# ML estimates for possibly hypothetical materials (not simulated directly)

compound & symmetry & system & method & result \\
\hline
BiSrSbSe$_3$ & #11 & - & ML-r2SCAN+rVV10 & dE_g/dP 22 meV/GPa \\
Pt$_4$CoGeTe$_2$ & #160 & - & ML-DFT-r2SCAN & min(E$_{non}$-FM) − E$_{FM}$ -13 meV per magnetic atom \\
Zn$_4$Ni$_{27}$SbPd$_5$ & #6 & - & ML-DFT-r2SCAN & maximum Drude plasma frequency 4.23 eV \\
VLiS$_3$ & #63 & 300 K & ML-DFT-r2SCAN & ρc_v 2.11 MJ/(m³ K) \\